Surrogate-model predictions

monoclinic HfO2 (P21/c), single Lu atom replacing Hf paired with B at a site normally held by Hf at nearest-neighbour distance
functional: ML-HSE06
pair binding energy for a Fermi level at mid-gap: 0.16 eV

β-Ga2O3, B on Ga's site next to a vacancy of O
functional: ML-HSE06
binding energy (positive if they attract) (B_Ga(0) + v_O(+2) → B_Ga–v_O(+2)): 1.14 eV

α-Al2O3 (R-3c), Zr_Al substitutional defect and the Ni_i defect on neighbouring sites
functional: ML-HSE06
complex binding energy, Zr_Al(-1) + Ni_i(0) → Zr_Al–Ni_i(-1): 1.32 eV

alpha-quartz SiO2, V_Si-Cu_i complex
functional: surrogate HSE06
association energy for v_Si(-1) + Cu_i(+1) → v_Si–Cu_i(0): 4.48 eV

monoclinic ZrO2, Al in place of one Zr atom next to a Te_O substitution
functional: ML-predicted HSE06
remark: shallow levels aren't counted
energy of the +7/+5 transition above the valence band top: 0.28 eV

C (Fd-3m), lutetium on the carbon site paired with tin replacing a carbon atom
functional: ML-predicted HSE06
remark: shallow levels aren't counted
ε(+2/+1) − E_V: 0.27 eV

SiC (F-43m), interstitial Sr diffusion, 3C, charge +2
functional: ML-estimated r2SCAN
migration enthalpy: 2.28 eV

orthorhombic Si2N2O, phosphorus on the silicon site beside hafnium at a silicon site
functional: surrogate HSE06
remark: shallow levels aren't counted
transition level for +1/-1 relative to the VBM: 4.35 eV

zinc-blende GaAs, pair made of Mg incorporated on the Ga sublattice and the vanadium interstitial
functional: ML-DFT-HSE06
binding energy of the complex (neutral defects, > 0 is attractive): 1.69 eV

zinc-blende ZnTe, complex of tellurium substituting for zinc and substitutional titanium on the zinc sublattice
functional: ML-HSE06
Fermi-level-dependent binding energy at mid-gap: 0.31 eV

GaP (F-43m), interstitial Pd diffusion, zinc-blende, charge 0
functional: estimated r2SCAN
migration enthalpy: 0.4 eV

rhombohedral LaAlO3, nearest-neighbour pair of the Cl_i defect and an extra N atom between lattice sites
functional: ML-HSE06
remark: shallow levels aren't counted
ε(+4/+3) above the valence band maximum: 0.45 eV

Sc2O3 (Ia-3), Cl migration by the vacancy mechanism, bixbyite, on O's site, paired with a vacancy of O, charge +1
functional: ML-r2SCAN
energy barrier for diffusion (excluding formation): 2.77 eV

wurtzite AlN, 1NN complex of a vacant N site with interstitial Mn
functional: ML-HSE06
binding energy (attraction positive) for v_N(-2) + Mn_i(0) → v_N–Mn_i(-2): 2.74 eV

wurtzite GaN, Nb replacing a Ga atom paired with Si substituting for N
functional: surrogate HSE06
remark: shallow levels aren't counted
+3/+2 level, VBM-referenced: 0.24 eV

tungstenite (WS2) (P63/mmc), Sn substituting for W and substitutional Ga on the W site on neighbouring sites
functional: ML-HSE06
remark: shallow levels aren't counted
(-3/-4) level measured from the valence band maximum: 1.48 eV